Calculated results with some random noise added

When a complex of a magnesium atom occupying a gallium lattice site and a manganese atom occupying a gallium lattice site (Mg$_\text{Ga}$–Mn$_\text{Ga}$) in wurtzite GaN is calculated with approximate HSE06, the ε(-1/-2) − E$_{v}$ is 2.47 eV.

We ran approximate HSE06 on a complex of substitutional platinum and substitutional antimony (Pt$_\text{Si}$–Sb$_\text{Si}$) in diamond cubic Si and found that its pairing energy ((Pt$_\text{Si}$-Sb$_\text{Si}$) (q = +1) formed from Pt$_\text{Si}$ (q = 0) + Sb$_\text{Si}$ (q = +1), positive means attraction) is -0.23 eV.

When a complex of a scandium atom occupying a hafnium lattice site and a lithium interstitial (Sc$_\text{Hf}$–Li$_\text{i}$) in monoclinic HfO$_{2}$ is calculated with approximate HSE06 (remark: some electrons of Sc_Hf–Li_i(-1) may be the host's own; at or just beyond a band edge in HSE06), the ε(-1/-2) − E$_{v}$ is 5.71 eV.

When a complex of a titanium atom occupying an aluminum lattice site and a hydrogen interstitial (Ti$_\text{Al}$–H$_\text{i}$) in wurtzite AlN is calculated with approximate HSE06, the pairing energy ((Ti$_\text{Al}$-H$_\text{i}$) (q = -2) formed from Ti$_\text{Al}$ (q = -1) + H$_\text{i}$ (q = -1), positive means attraction) is 0.24 eV.

When a complex of an aluminum atom occupying a tin lattice site and a fluorine atom occupying an oxygen lattice site (Al$_\text{Sn}$–F$_\text{O}$) in rutile O$_{2}$Sn (space group P4$_{2}$/mnm, no. 136) is calculated with approximate HSE06, the ε(+1/0) − E$_{v}$ is 0.37 eV.

When a complex of a scandium atom occupying a hafnium lattice site and a tantalum atom occupying a hafnium lattice site (Sc$_\text{Hf}$–Ta$_\text{Hf}$) in monoclinic HfO$_{4}$Zr (space group Pc, no. 7) (alloy in an ordered configuration) is calculated with approximate HSE06, the ε(+1/0) − E$_{v}$ is 0.96 eV.

We ran approximate HSE06 on a complex of a fluorine atom occupying an oxygen lattice site and a hydrogen interstitial (F$_\text{O}$–H$_\text{i}$) in wurtzite OZn and found that its pairing energy ((F$_\text{O}$-H$_\text{i}$) (q = 0) formed from F$_\text{O}$ (q = +1) + H$_\text{i}$ (q = +1) + 2 e⁻, positive means attraction) is -0.07 eV.

When F on O's site next to Hf on Al's site in alpha-Al2O3 (space group R-3c) is calculated with approximate HSE06, the pairing energy ((F$_\text{O}$-Hf$_\text{Al}$) (q = 0) formed from F$_\text{O}$ (q = +1) + Hf$_\text{Al}$ (q = -1), positive means attraction) is 1.29 eV.

When Hf on In's site next to interstitial F in bixbyite In2O3 (space group Ia-3) is calculated with approximate HSE06 (remark: Hf_In–F_i can rearrange into a lower defect), the ε(+1/0) − E$_{v}$ is 0.32 eV.

We ran approximate HSE06 on a complex of a phosphorus atom occupying a silicon lattice site and an oxygen monovacancy (P$_\text{Si}$–V$_\text{O}$) in alpha-quartz O$_{2}$Si (space group P3$_{2}$21, no. 154) and found that its pairing energy (neutral pair from neutral constituents, positive means attraction) is 1.3 eV.

When a complex of a carbon atom occupying a phosphorus lattice site and a cadmium atom occupying an indium lattice site (C$_\text{P}$–Cd$_\text{In}$) in zinc-blende InP is calculated with approximate HSE06 (remark: C_P–Cd_In(+2) can rearrange into a lower defect; the host may rearrange around C_P–Cd_In(+2); C_P–Cd_In can rearrange into a lower defect), the pairing energy ((C$_\text{P}$-Cd$_\text{In}$) (q = +2) formed from C$_\text{P}$ (q = -1) + Cd$_\text{In}$ (q = -1) + 4 h⁺, positive means attraction) is -0.05 eV.

When a complex of a boron atom occupying a beryllium lattice site and a beryllium monovacancy (B$_\text{Be}$–V$_\text{Be}$) in bromellite (BeO) is calculated with approximate HSE06, the ε(+2/+1) − E$_{v}$ is 0.03 eV.

When N on O's site next to Ti on Mg's site in MgO (space group Fm-3m) is calculated with approximate HSE06, the ε(+1/0) − E$_{v}$ is 3.92 eV.

We ran approximate HSE06 on a complex of a boron atom occupying a carbon lattice site and a sulfur atom occupying a carbon lattice site (B$_\text{C}$–S$_\text{C}$) in 4H-CSi (space group P6$_{3}$mc, no. 186) and found that its pairing energy (neutral pair from neutral constituents, positive means attraction) is 2.82 eV.

When a complex of a boron-on-nitrogen antisite defect and a nitrogen-on-boron antisite defect (B$_\text{N}$–N$_\text{B}$) in h-BN (space group P6$_{3}$/mmc, no. 194) is calculated with approximate HSE06, the pairing energy (neutral pair from neutral constituents, positive means attraction) is 7.28 eV.

When a complex of a boron atom occupying a silicon lattice site and a carbon atom occupying a silicon lattice site (B$_\text{Si}$–C$_\text{Si}$) in beta-N$_{4}$Si$_{3}$ (space group P6$_{3}$/m, no. 176) is calculated with approximate HSE06 (remark: some electrons of B_Si–C_Si(-4) may be the host's own; B_Si–C_Si(-4) may not be converged), the pairing energy ((B$_\text{Si}$-C$_\text{Si}$) (q = -4) formed from B$_\text{Si}$ (q = -1) + C$_\text{Si}$ (q = -3), positive means attraction) is -0.82 eV.